Estimated by a model fitted to DFT

With ML-estimated r²SCAN+rVV10, we obtain for Ti₂AlC (0001)/Cu₃Au (111) a work of separation per unit area of 4.12 J/m^2.
With ML-estimated r²SCAN+rVV10, we obtain for HfSi₂ (001)/PbF₂ (111) (remark: this method failed a lab check: work of separation) a work of separation per unit area of 1.15 J/m^2.
Calculations on a film of Ir (111) on C49-structured TiSi₂ (010) with ML-estimated r²SCAN+rVV10 (remark: this method has passed no lab check, and failed one on pairs that react) yield an interface separation energy of 4.64 J/m^2.
With ML-estimated r²SCAN+rVV10, we obtain for a film of Ba (110) on SrVO₃ (110) (remark: this method has passed no lab check, and failed one on pairs that react) an interface separation energy of 1.47 J/m^2.
Calculations on LiO (10-12)/Na₂PtO₂ (010) with ML-estimated r²SCAN+rVV10 yield a work of separation per unit area of 1.54 J/m^2.
With ML-estimated r²SCAN+rVV10, we obtain for InNbO₄ (110)/MnTiO₃ (10-14) a work of separation per unit area of 1.84 J/m^2.
Calculations on Pb (100)/CaPtF₆ (11-20) with ML-estimated r²SCAN+rVV10 (remark: this method failed a lab check: work of separation) yield a work of separation per unit area of 1.01 J/m^2.
With ML-estimated r²SCAN+rVV10, we obtain for a film of Ca (001) on V₂O₅ (001) (remark: this method failed a lab check: a work of adhesion's change between two substrates) an interface separation energy of 3.42 J/m^2.
Calculations on CuAlS₂ (101)/Bi₂Al₄O₉ (100) with ML-estimated r²SCAN+rVV10 yield a work of separation per unit area of 0.48 J/m^2.
With ML-estimated r²SCAN+rVV10, we obtain for InS (010)/FeF₂ (101) a work of separation per unit area of 1 J/m^2.
With ML-estimated r²SCAN+rVV10, we obtain for YPd₃ (110)/CuAu (110) a work of separation per unit area of 3.08 J/m^2.
Calculations on Cu (110)/Cu₂SiSe₃ (010) with ML-estimated r²SCAN+rVV10 (remark: this method failed a lab check: work of separation) yield a work of separation per unit area of 1.54 J/m^2.
With ML-estimated r²SCAN+rVV10, we obtain for PtIn₂ (111)/TlBr (110) (remark: this method failed a lab check: work of separation) a work of separation per unit area of 0.6 J/m^2.
Calculations on Im-3m Mo(100) on P42/mnm SnO2(100) with ML-estimated r²SCAN+rVV10 (remark: this method failed a lab check: work of separation) yield a work of separation per unit area of 3.4 J/m^2.
Calculations on KMgF₃ (110)/HfGeTe₄ (010) with ML-estimated r²SCAN+rVV10 yield a work of separation per unit area of 0.27 J/m^2.
Calculations on HfSiS (001)/W₅Si₃ (100) with ML-estimated r²SCAN+rVV10 yield a work of separation per unit area of 1.31 J/m^2.
With ML-estimated r²SCAN+rVV10, we obtain for K (110)/HfSi₂ (010) a work of separation per unit area of 1.04 J/m^2.
Calculations on Rh₂O₃ (001)/Ho₂O₃ (110) with ML-estimated r²SCAN+rVV10 yield a work of separation per unit area of 1.9 J/m^2.
With ML-estimated r²SCAN+rVV10, we obtain for Bi (01-12)/monoclinic MoO₂ (010) a work of separation per unit area of 0.47 J/m^2.
With ML-estimated r²SCAN+rVV10, we obtain for NbIr₃ (111)/Sb₂Te₃ (0001) (remark: this method failed a lab check: work of separation) a work of separation per unit area of 1.82 J/m^2.
With ML-estimated r²SCAN+rVV10, we obtain for Pm-3n Nb3Au(111) on F-43m NiMnSb(111) a work of separation per unit area of 3.75 J/m^2.
With ML-estimated r²SCAN+rVV10, we obtain for P63/mmc Nb2GaC(0001) on R-3c LaCuO3(10-14) a work of separation per unit area of 6.27 J/m^2.
With ML-estimated r²SCAN+rVV10, we obtain for PbS (111)/hexagonal CdS (11-20) a work of separation per unit area of 0.42 J/m^2.
With ML-estimated r²SCAN+rVV10, we obtain for hexagonal Co (10-10)/Cu₂SnTe₃ (010) a work of separation per unit area of 1.64 J/m^2.